Values estimated by a neural network for real and hypothetical materials (not calculations):

| Formula | Space group | Functional | net magnetization [μB/atom] |
|---|---|---|---|
| Ba3Mn2S6 | I4/mmm | ML-r2SCAN+rVV10 | 0.127 |
| RbAgHfTe3 | P21/m | ML-r2SCAN+rVV10 | 0.000 |
| TaBe13NbSi2Sb3 | P-1 | ML-r²SCAN | 0.000 |
| KMn2Bi2 | I4/mmm | ML-r2SCAN+rVV10 | 0.000 |
| Ni2TiPd2Cu2As4 | Pm | ML-r²SCAN | 0.000 |
| C10H22I2N10MgS2 | P-1 | ML-r2SCAN+rVV10 | 0.000 |
| Ga2TiS5 | R3m | ML-r2SCAN+rVV10 | 0.000 |
| Sc2S3 | R-3c | ML-r²SCAN | 0.000 |